Estimated by a model fitted to DFT

Task: estimate the ML-HSE06 result for the Li_Al-Na_Al complex in θ-Al2O3.
Answer: fixed-charge binding energy (q = -2) 0.66 eV

Q: What does surrogate HSE06 give for a Fe_i interstitial beside Pt substituting for Si in silicon?
A: The binding energy (positive if they attract) (Pt_Si(0) + Fe_i(0) → Pt_Si–Fe_i(0)) is 0.99 eV.

Task: estimate the surrogate HSE06 result for Na on Sn's site next to Zn on Sn's site in rutile SnO2.
Answer: binding energy when E_F lies at the conduction band's bottom -2.07 eV

Task: estimate the ML-predicted HSE06 result for the Sc_Hf-Sc_Zr pair in Hf0.5Zr0.5O2 in hafnia's polar orthorhombic form, with Hf and Zr in alternate (001) planes.
Answer: pair binding energy (Sc_Hf(-1) + Sc_Zr(-1) → Sc_Hf–Sc_Zr(-2)) -0.12 eV

Task: estimate the ML-HSE06 result for a Cl_i interstitial beside As substituting for O in wurtzite ZnO (P63mc) (remark: shallow levels aren't counted).
Answer: transition level below conduction band (+1/0) 1.38 eV

Task: estimate the ML-HSE06 result for S on C's site next to interstitial K in diamond.
Answer: energy lowering upon pairing, S_C(0) + K_i(+1) → S_C–K_i(+1) 0.78 eV

Task: estimate the surrogate HSE06 result for the Mg_B-V_B complex in cubic BN (remark: shallow levels aren't counted).
Answer: (-2/-3) level measured from the valence band maximum 3.61 eV

Q: What does estimated r2SCAN give for Ta interstitial in the +5 charge state in YF3 (orthorhombic)?
A: The migration energy is 2.54 eV.

Task: estimate the ML-predicted HSE06 result for Ag substituting for Sn paired with Mg substituting for Sn in litharge-type SnO.
Answer: binding energy (positive if they attract) (Fermi level at mid-gap) 0.18 eV

Task: estimate the ML-r2SCAN result for mobile interstitial Sc in the +1 charge state in bixbyite Y2O3.
Answer: migration barrier 1.67 eV

Task: estimate the ML-estimated r2SCAN result for I migration by the vacancy mechanism in NiSi (Pnma) (orthorhombic, on Ni's site, paired with a vacancy of Ni).
Answer: migration barrier 2.43 eV

Task: estimate the estimated HSE06 result for the nearest-neighbour pair of P substituting for La and substitutional K on the La site in A-La2O3.
Answer: binding energy (positive if they attract) (K_La(0) + P_La(+2) → K_La–P_La(+2)) 0.97 eV

Task: estimate the surrogate HSE06 result for a Be interstitial paired with a Fe atom at an interstitial site in zinc-blende CdTe (F-43m).
Answer: neutral binding energy 0.4 eV

Q: What does ML-HSE06 give for S on O's site next to Sc on Zr's site in monoclinic ZrO2?
A: The binding energy evaluated at the host's own trapped hole's level is 1.23 eV.

Q: What does ML-predicted HSE06 give for In on Ga's site next to Si on Ga's site in zinc-blende GaAs?
A: The binding energy of the complex formed via In_Ga(0) + Si_Ga(+1) → In_Ga–Si_Ga(+1) is 0.02 eV.

Q: What does estimated HSE06 give for a nearest-neighbor pair of silicon on the indium site and niobium at a zinc site in InGaZnO4 (P2/m) (an ordered alloy)?
A: The binding energy (positive if they attract) (Fermi level at mid-gap) is -0.44 eV.